Estimates, from a fitted model

Columns: ML-estimated mean atomic volume [Å³ per atom]; ML-estimated enthalpy of formation from the elements [eV/atom]; ML-estimated bulk modulus [GPa]; ML-estimated Debye temperature [kelvin]; ML-estimated microhardness [GPa]
EuMn2 = 20 -0.05 51 239 2.87
Co2W = 12.1 -0.02 277 438 11.2
P21/c CaMn2Zn3Si3O12 = 12.3 -2.65 109 464 5.9
CsCeTl6GeS7 = 29 -0.81 23.8 142 1.04
NaHoTe2 = 31 -1.49 31.9 192 1.32
Pmn21 Cu2BeSnS4 = 18.4 -0.60 81 347 3.66
Na3ReSi4N4S2 = 15.3 -1.01 70 422 7.3
LiNiMoO4F = 12.0 -2.08 72 423 4.71
EuIrIn = 23 -0.58 88 187 4.05
Cd3MoSe2O10 = 14.5 -1.41 55 270 2.98
CoC5Ta2H5S2 = 12.4 -0.25 26.5 270 4.24
Cmcm V4CuH4C4N2O10 = 11.3 -1.37 60 420 4.68
InSiP2O9 = 12.5 -2.56 57 484 7.7
TlTm2Ag3Se5 = 24 -1.03 52 186 1.28
MnPbO2 = 15.6 -1.56 65 253 2.89
SrH2O0.6S1.4 = 17.4 -1.41 24.1 260 1.51
P-1 F6MnSi = 12.3 -3.28 25.2 392 2.78
CsNb2BSe10 = 27 -0.67 19.7 163 1.96
P6/mmm Nd3Co13Fe2 = 14.4 -0.11 115 303 3.72
K9Nd3Co2Sb8 = 34 -0.66 25.2 173 1.88
NaRe4Ni3O12 = 10.5 -1.58 194 448 10.9
Sr8.007Sn2.043Bi7.949Se21.6S2.4 = 28 -1.08 44.0 196 1.09
SrPr2CuO5 = 14.2 -2.95 124 394 7.2
Sn3OCl3Br = 27 -1.16 19.5 158 0.87